ML-r2SCAN meta-GGA gives the interface between Yb3Si5 and InGaP2 (001) an interfacial energy of -0.06 J/m².
ML-r2SCAN meta-GGA predicts that Yb3Si5 on c-BN(001) has an interfacial energy of 3.73 J/m².
ML-r2SCAN meta-GGA predicts that the interface between NiZn and Ge (100) has an interfacial energy of 0.82 J/m².
ML-r2SCAN meta-GGA gives Rh2Ge on AlGaSb2(110) an interfacial energy of 0.18 J/m².